Machine-learning estimates, not calculations

When Cmcm Nb2B3(010) on P2/c GdTaO4(11-1) is calculated with estimated r2SCAN+rVV10 (remark: this method failed a lab check: work of separation), the work per unit area to separate the interface into two free surfaces is 1.8 J m-2.

When CrB-type NiB(110) on hexagonal Nd₂O₃(0001) is calculated with estimated r2SCAN+rVV10 (remark: this method failed a lab check: work of separation), the work per unit area to separate the interface into two free surfaces is 1.41 J m-2.

We ran estimated r2SCAN+rVV10 on cubic LaNi₂(100) on fcc Au(111) and found that its work per unit area to separate the interface into two free surfaces is 2.83 J m-2.

We ran estimated r2SCAN+rVV10 on L12 ThRh₃(100) on hexagonal TaB₂(101̄1) and found that its work per unit area to separate the interface into two free surfaces is 4.72 J m-2.

When monoclinic NbSe₃(001) on cubic PtAl(110) is calculated with estimated r2SCAN+rVV10, the work per unit area to separate the interface into two free surfaces is 1.34 J m-2.

When Ir(111) on CdF2(110) (fluorite structure) is calculated with estimated r2SCAN+rVV10 (remark: this method failed a lab check: a work of adhesion's change between two substrates), the reversible work per unit area to separate the interface into two free surfaces is 1.08 J m-2.

When R-3m NaInS2(10-14) on P-4m2 InGaP2(001) [zincblende (100)] is calculated with estimated r2SCAN+rVV10, the work per unit area to separate the interface into two free surfaces is 0.84 J m-2.

We ran estimated r2SCAN+rVV10 on α-Ti₂Se(110) on monoclinic Ga₂Se₃(010) (remark: this method failed a lab check: work of separation) and found that its work per unit area to separate the interface into two free surfaces is 2.42 J m-2.

We ran estimated r2SCAN+rVV10 on Pmmn Ag3Sn(100) on I-4 Ti3Ge(110) and found that its work per unit area to separate the interface into two free surfaces is 2.23 J m-2.

When trigonal TiTe₂(0001) on orthorhombic MoO₃(100) is calculated with estimated r2SCAN+rVV10 (remark: this method failed a lab check: work of separation), the work per unit area to separate the interface into two free surfaces is 0.22 J m-2.

We ran estimated r2SCAN+rVV10 on face-centered cubic Ag(100) on tetragonal InGaSb₂(100) [zincblende (110)] (remark: this method failed a lab check: work of separation) and found that its work per unit area to separate the interface into two free surfaces is 1.18 J m-2.

We ran estimated r2SCAN+rVV10 on tetragonal Zr₅Te₄(110) on rhombohedral RbNdS₂(101̄4) (remark: this method failed a lab check: work of separation) and found that its work per unit area to separate the interface into two free surfaces is 0.52 J m-2.

We ran estimated r2SCAN+rVV10 on Fd-3m YRh2(110) on I-42d ZnSnSb2(110) (remark: this method failed a lab check: work of separation) and found that its work per unit area to separate the interface into two free surfaces is 2.57 J m-2.

We ran estimated r2SCAN+rVV10 on cubic YP(100) on cubic TbHg(100) and found that its work per unit area to separate the interface into two free surfaces is 1.87 J m-2.

When cubic PrB₆(111) on cubic NdB₆(111) is calculated with estimated r2SCAN+rVV10, the work per unit area to separate the interface into two free surfaces is 2.8 J m-2.

When hexagonal Mg(0001) on cubic YIr₂(110) is calculated with estimated r2SCAN+rVV10, the work per unit area to separate the interface into two free surfaces is 3.07 J m-2.

When rhombohedral Y₂C(0001) on cubic CoSi(111) is calculated with estimated r2SCAN+rVV10, the work per unit area to separate the interface into two free surfaces is 3.78 J m-2.

We ran estimated r2SCAN+rVV10 on hexagonal Ti₂AlC(0001) on CsCl-type PrCd(111) and found that its work per unit area to separate the interface into two free surfaces is 2.69 J m-2.

When Pm-3m SrTiO3(100) on I-4 ZnGa2Se4(001) is calculated with estimated r2SCAN+rVV10, the work per unit area to separate the interface into two free surfaces is 1.22 J m-2.

When cubic ScAl₃(100) on hexagonal WSe₂(0001) is calculated with estimated r2SCAN+rVV10 (remark: this method failed a lab check: work of separation), the work per unit area to separate the interface into two free surfaces is 0.54 J m-2.

When Pm-3m Ti3AlC(100) on Pbam PbZrO3(001) is calculated with estimated r2SCAN+rVV10 (remark: this method failed a lab check: work of separation), the work per unit area to separate the interface into two free surfaces is 3.41 J m-2.

When β-W(100) on tetragonal Ta₅Si₃(211) is calculated with estimated r2SCAN+rVV10, the work per unit area to separate the interface into two free surfaces is 5.3 J m-2.

We ran estimated r2SCAN+rVV10 on tetragonal Ti₅Se₄(110) on tetragonal Hf₃Si₂(100) and found that its work per unit area to separate the interface into two free surfaces is 2.74 J m-2.

We ran estimated r2SCAN+rVV10 on orthorhombic CaTi₂O₄(001) on fcc Co(110) and found that its work per unit area to separate the interface into two free surfaces is 2.45 J m-2.